A fitted model's guesses for possibly hypothetical materials (not calculations):

Ir(111)/Bi2O3(−101) interface | ML-r2SCAN+rVV10 (remark: this method failed a lab check) | work of separation: 1.14 J/m²
Os(0001)/Ti5Si3(10−10) interface | ML-r2SCAN+rVV10 (remark: this method failed a lab check) | work of separation: 5.09 J/m²
Co(0001)/Mg-terminated KMgF3(001) interface | ML-r2SCAN+rVV10 (remark: this method failed a lab check) | work of separation: 0.53 J/m²
Pd(111)/NiSi(210) interface | ML-r2SCAN+rVV10 (remark: this method failed a lab check) | work of separation: 3.96 J/m²